Estimates for ideal, clean interfaces

estimated r2SCAN+rVV10 gives Os(0001) on Cu2O(111) (cuprite structure) (remark: this method failed a lab check: a work of adhesion's change between two substrates) a work of separation of 2.7 J/m².

estimated r2SCAN+rVV10 gives YbSi2(11-21) on a HfH2(101) substrate a work of separation of 1.9 J/m².

estimated r2SCAN+rVV10 gives NiSb(0001) on a NdSF(001) substrate (remark: this method failed a lab check: work of separation) a work of separation of 1.6 J/m².

estimated r2SCAN+rVV10 gives BaCu2O2(100) on a K3P(10-10) substrate a work of separation of 0.8 J/m².

estimated r2SCAN+rVV10 predicts that Pnma LaCrO3(100) on R3c BiFeO3(11-20) has a work of separation of 2.7 J/m².

estimated r2SCAN+rVV10 predicts that InAs(110) on a ScPdSb(110) substrate has a work of separation of 1.8 J/m².

estimated r2SCAN+rVV10 predicts that Se(10-10) on an AgAlTe2(101) substrate has a work of separation of 0.2 J/m².

estimated r2SCAN+rVV10 gives CaGeN2(001) on a BeS(100) substrate a work of separation of 1.9 J/m².

estimated r2SCAN+rVV10 gives ScSi(010) on a CuS(0001) substrate a work of separation of 2.4 J/m².

estimated r2SCAN+rVV10 predicts that TiTc(111) on an YNbO4(22-1) substrate (remark: this method failed a lab check: work of separation) has a work of separation of 1.7 J/m².

estimated r2SCAN+rVV10 predicts that P-6m2 LiPd(10-11) on C2/m Nb6C5(11-1) has a work of separation of 2.6 J/m².

estimated r2SCAN+rVV10 predicts that Ru(0001) on a Ba3MgNb2O9(11-20) substrate (remark: this method failed a lab check: work of separation) has a work of separation of 1.5 J/m².

estimated r2SCAN+rVV10 gives Mo3Ge(100) on a Cu2ZnSnSe4(100) substrate (remark: this method failed a lab check: work of separation) a work of separation of 2.6 J/m².

estimated r2SCAN+rVV10 predicts that Pm-3m TiIr3(110) on P6/mmm CoSn(20-21) has a work of separation of 3.6 J/m².

estimated r2SCAN+rVV10 predicts that TiN(001)/orthorhombic perovskite-type NaTaO3(001) (remark: this method failed a lab check: a work of adhesion's change between two substrates) has a work of separation of 1.3 J/m².

estimated r2SCAN+rVV10 gives P4/mmm CoPt(101) on R-3m Bi2Se3(0001) (remark: this method failed a lab check: work of separation) a work of separation of 1.2 J/m².